A neutral vacant Si site (Va_{Si}) in orthorhombic Ru2Si (Pnma) (Si-rich) was studied in ML-r2SCAN, where its formation energy equals 3.6 eV.
Within ML-r2SCAN, a neutral vacant Se site (Va_{Se}) in orthorhombic MgMn8Zn3Se3S9 (Immm) (Se-rich) is found to have a formation energy of 3.4 eV.
A neutral vacant Pt site (Va_{Pt}) in tetragonal CePtZn (I4_1md) (Pt-rich) was studied in ML-r2SCAN, where its formation energy equals 2.6 eV.
A neutral vacant Si site (Va_{Si}) in monoclinic BeZn2Si3As6 (C2) (Si-rich) was studied in ML-r2SCAN+rVV10, where its formation energy equals 2.5 eV.